Surrogate-model predictions

ML-HSE06 predicts that a Be dopant on a Si site neighboring vanadium at an interstitial site in 4H-SiC (P6_3mc) (remark: shallow levels aren't counted) has a transition level above valence band (+2/+1) of 0.29 eV.

ML-predicted HSE06 predicts that Li on Hf's site next to S on O's site in HfZrO4 (Pc) (an ordered alloy) (remark: shallow levels aren't counted) has a transition level above valence band (-1/-3) of 2.94 eV.

estimated HSE06 predicts that the C_N-P_N complex in orthorhombic Si2N2O (remark: shallow levels aren't counted) has a ε(+1/0) referenced to the valence band edge of 1.67 eV.

estimated HSE06 predicts that interstitial Fe immediately neighbouring As on the C sublattice in diamond (remark: shallow levels aren't counted) has a (0/-1) level measured from the valence band maximum of 4.66 eV.